Machine-learning estimates (not simulated directly):

We ran ML-r2SCAN on AcGeF₇ (space group P2₁) and found that its splitting of the top two valence bands is 0.005 eV.
We ran ML-HSE06 on the (001) surface of K5(VS4)Te (space group P4/nmm) (from the bulk band edges) and found that its electron affinity is 2.08 eV.
When La₈GeSe₄S₃ (space group P4/m) is calculated with ML-r2SCAN+rVV10, the worst-axis resistivity scaling figure of merit ρ0 × λ is 23.3 ×10⁻¹⁶ Ω m².
We ran ML-r2SCAN+U on Cr₃Cu₃O₈ (space group R3̄m) and found that its reflectance at a wavelength of 633 nm is 16.9 %.
We ran ML-r2SCAN on CuScZr (space group P3̄m1) and found that its mass per unit volume is 5.73 g cm⁻³.
We ran ML-r2SCAN+rVV10 shifted to the HSE06 gap on Mg2ZnTe2S (space group Cmc21) and found that its birefringence at a wavelength of 589 nm is 0.039.
We ran ML-r2SCAN on Ga₄In₇Mg₂Ba₅ (space group Pmmn) and found that its Debye temperature TD is 219 K.
We ran ML-r2SCAN on CrNi₃Ir (space group Cm) and found that its Im ε_inter at ħω = 0.5 eV is 129.
When CeThZn3Ge2Mo2 (space group P1) is calculated with ML-r2SCAN, the ε′(633 nm) is 6.6.
When OsPrPO (space group P4/nmm) is calculated with ML-r2SCAN, the reflectance at a wavelength of 450 nm is 36.9 %.
When Rh₃Ir₂Ti₃ (space group P6̄2m) is calculated with ML-r2SCAN, the reflectance at a wavelength of 633 nm is 56.8 %.
When La3CuGa3Ge2 (space group P-62m) is calculated with ML-r2SCAN, the reflectance at a wavelength of 633 nm is 58.2 %.
We ran ML-HSE06 with spin–orbit coupling on In0.75Ga0.25P/Zn0.6875Cd0.3125S0.625Se0.375 on GaAs(001) and found that its predicted energy gap of Zn₀.₆₈₇₅Cd₀.₃₁₂₅S₀.₆₂₅Se₀.₃₇₅ is 2.39 eV.
We ran ML-r2SCAN on Ga₂PtHf (space group Cmcm) and found that its Im ε_inter at ħω = 1.25 eV is 25.7.
We ran ML-r2SCAN on Co2SnSi (space group Pmmn) and found that its mean interband ε″ (800–2500 nm) is 27.1.
We ran ML-r2SCAN on In₃Co₂Sc₃ (space group P6̄2m) (remark: probably metallic, and in good metals electrons carry most of the heat) and found that its κ_min is 0.808 W m-1 K-1.